The ML-estimated mean atomic volume shown by Zn3H10C2Se4O12Cl2 is 11.83 Å³.
In contrast, RbCe2CuO4 (Cmcm) has an ML-estimated volume per atom of 17.35 Å³/atom.
The ML-estimated atomic volume exhibited by MoNa3Br6 is 28.0 Å³.
In orthorhombic LiScSe2O6 (Pnma, orthorhombic) the ML-estimated atomic volume is 13.0 Å³ per atom at room temperature.
Room-temperature ML-estimated volume per atom of CdSb2H2F14: 13.6 Å³/atom
Here we consider Mn2Sb6O11, which has an ML-estimated mean atomic volume of 15.81 Å³/atom.
At room temperature the ML-estimated mean atomic volume of CdCs2C4N4 is approximately 26.0 Å³.
Example 2.3. MgAg2SiO4 has an ML-estimated volume per atom of 12.9 Å^3.
NaSe2NO4F2 is associated with an ML-estimated volume per atom of 14.31 Å³ per atom.
Per our discussion, Ho4Na9As3S15 has an ML-estimated average volume per atom of 21.2 Å³/atom.
Figure 3. Structure of B2NiC4N4, whose ML-estimated mean atomic volume is 14.20 Å³.
Correction: the ML-estimated volume per atom of CsC2N3 is 19.46 Å³.